Estimated by a model fitted to DFT

bulk 2H-WSe2, interstitial H next to an extra, interstitial Li atom
functional: ML-HSE06
binding energy, neutral complex from neutral partners: 0.28 eV